Approximate values from a learned model (not calculations).

* KGaMoF6 (P-31c): ML-r2SCAN+U mean electron mass 7.0 electron masses
* calcium zirconium selenide (CaZrSe3) (Pnma): ML-HSE06 with spin-orbit coupling where it matters, averaged at 300 K, over all directions mean hole mass in HSE06 0.48 mₑ
* amorphous Si73N27 at 2.685 g/cm³: ML-r²SCAN (remark: a learned potential made the glass) static dielectric constant 15.7
* non-crystalline Si-Al-Y-O-N (cation ratio Si:Al:Y = 52:28:20, N/(N+O) = 0.36): ML-r²SCAN (remark: a learned potential made the glass) estimated gap with tail states 3.50 eV
* trigonal SnS2(0001) on a cubic LuNiSb(110) substrate: ML-r2SCAN+rVV10 (remark: this method failed a lab check) work of separation 1.40 J/m²
* ordered KNa0.5Li0.5CaO2 (P4mm): ML-r²SCAN bulk modulus 55 GPa
* R-3m BaSiF6(11-20) on P42/mnm MgF2(100): ML-r2SCAN+rVV10 with HSE06 band edges valence offset (film less substrate) 0.49 eV
* Hf2Pd2InY (I-42d): ML-r²SCAN (remark: without LO-TO splitting) top optical phonon 187 cm⁻¹